{"compound": "amorphous Si43Al33Sc24 oxynitride with 21% N", "method": "an ML model of a learned potential", "mass density (ρ) [g/cm^3]": 2.95}
{"compound": "Y4Hf5N10", "space_group": "P2/m", "system": "(211) facet", "method": "ML-DFT-r2SCAN", "E_surf [J/m2]": 1.36}
{"compound": "amorphous Si85Mo15 oxynitride with 14% N", "method": "ML-DFT-r2SCAN", "remark": "a learned potential made the glass", "DC dielectric constant": 5.42}
{"compound": "SrAlGeN3", "space_group": "P21", "method": "ML-DFT-HSE06", "estimated bandgap [eV]": 4.23}
{"compound": "Ag2Se2O7", "space_group": "P-1", "method": "ML-DFT-r2SCAN", "modulus of elasticity in shear [GPa]": 10.8}
{"compound": "tetragonal Ba4Sb2O (001) covered by cubic NbRuSb (100)", "method": "ML-r²SCAN+rVV10 with HSE06 band edges", "valence band offset of the film with respect to the substrate [eV]": 0.13}
{"compound": "InSiP", "space_group": "P3m1", "system": "temperature: 300 K", "method": "ML-DFT-r2SCAN", "lattice thermal conductivity κl in the absence of isotopic disorder [W/(m·K)]": 35}
{"compound": "Al4C2SeS", "space_group": "I-4", "system": "B on C's site", "method": "ML-DD-RSH-CAM", "remark": "further charges may be stable", "E(+/0) - E_VBM [eV]": 0.71}
{"compound": "AgGaTeSe", "space_group": "Cc", "system": "(010) surface, from the bulk band edges", "method": "ML-DFT-HSE06", "ionisation energy [eV]": 5.63}
{"compound": "Ba4MnSn3O12", "space_group": "Im-3m", "method": "ML-DFT-HSE06", "high-frequency dielectric constant": 4.74}
{"compound": "CaTb2Zn7In4O17", "space_group": "Imm2", "method": "ML-DFT-r2SCAN", "remark": "without LO-TO splitting", "highest Γ-point phonon frequency [cm^-1]": 622}
{"compound": "ZrV3N6", "space_group": "P21/m", "system": "(10-1) facet", "method": "ML-DFT-r2SCAN", "WF [eV]": 4.90}
{"compound": "Mg2La on Ge(111)", "method": "ML-r²SCAN with HSE06 band edges", "remark": "this method failed a lab check", "n-type Schottky barrier [eV]": 0.45}
{"compound": "amorphous Si15Ga10Se75", "method": "ML-r²SCAN+rVV10", "remark": "a learned potential made the glass", "mass density (ρ) [g/cm^3]": 3.92}
{"compound": "Fe77Ca12P11 metallic glass", "method": "ML-DFT-r2SCAN", "remark": "a learned potential made the glass", "formation energy E_f [eV/atom]": -0.03}
{"compound": "Li4CrV3O12", "space_group": "P-1", "method": "ML-r²SCAN+U", "remark": "without LO-TO splitting", "highest Γ-point phonon frequency [cm^-1]": 980}
{"compound": "Nb3Zn", "space_group": "Cmmm", "system": "(112) surface", "method": "ML-DFT-PBEsol", "WF [eV]": 4.44}
{"compound": "Na4SnSe4", "space_group": "P-421c", "system": "temperature: 300", "method": "ML-DFT-r2SCAN", "isotope-pure κph at T = 300 K, averaged over directions (BTE, r2SCAN) [W/(m·K)]": 0.72}
{"compound": "TiCr2Si6", "space_group": "P6222", "method": "ML-DFT-r2SCAN", "bulk modulus [GPa]": 182}
{"compound": "LaTc on amorphous ZrO2", "method": "ML-DFT-r2SCAN", "remark": "a learned potential made the glass", "W_sep (unrelaxed) [J/m2]": 3.14}
{"compound": "hexagonal Yb3Si5 (10-10)/orthorhombic InS (100) interface", "method": "ML-r²SCAN+rVV10 with HSE06 band edges", "remark": "this method failed a lab check", "n-type Schottky barrier [eV]": 0.04}
{"compound": "Ti2RhIrAs2", "space_group": "Pm", "system": "N on As's site", "method": "ML-DFT-HSE06", "remark": "further charges may be stable", "E(+/0) - E_VBM [eV]": 0.29}
{"compound": "C8H6N2O4", "space_group": "C2221", "method": "ML-r²SCAN+rVV10", "hole effective mass mh* [m_e]": 4.6}
{"compound": "Mn11W3N14", "space_group": "P-421m", "method": "ML-DFT-r2SCAN", "formation energy [eV/atom]": -0.57}
{"compound": "Sr5CaBr12", "space_group": "C2/m", "method": "ML-r²SCAN+rVV10", "me* [m_e]": 0.48}
{"compound": "LaYO3/Ba0.5Sr0.5HfO3 heterostructure, coherently strained to (001)-oriented Ba0.5Sr0.5HfO3", "method": "an ML model of a dielectric-dependent hybrid with spin–orbit coupling", "remark": "this method failed a lab check", "conduction band offset of the second layer with respect to the first layer [eV]": -1.26}
{"compound": "Ga3AlP4", "space_group": "P-43m", "method": "ML-GW (G0W0 from r²SCAN)", "estimated bandgap [eV]": 2.51}
{"compound": "amorphous La56Si22Al22 oxide", "method": "ML-r²SCAN with HSE06's shift", "remark": "a learned potential made the glass; this method failed a lab check", "estimated Tauc-plot optical bandgap [eV]": 5.81}
{"compound": "In0.875Ga0.125Sb/In0.125Al0.875Sb on InSb(001)", "method": "ML-HSE06 with spin–orbit coupling", "remark": "this method failed a lab check", "valence band offset of the first layer with respect to the second layer [eV]": 0.18}
{"compound": "amorphous 58.6SnO2-23.6Al2O3-14ZrO2-3.8Ga2O3 (mol%)", "method": "ML-DFT-r2SCAN", "remark": "a learned potential made the glass", "DC dielectric constant": 13.2}
{"compound": "Fe(110) on NaF(001) (rock salt structure)", "method": "ML-r²SCAN+rVV10 with HSE06 band edges", "n-type Schottky barrier [eV]": 3.39}
{"compound": "Ba3Zn2Se2", "space_group": "Immm", "system": "Zn_Se–Se_Zn double antisite, charge: 0", "method": "ML-DFT-r2SCAN", "E_f (close antisite pair) [eV]": 2.17}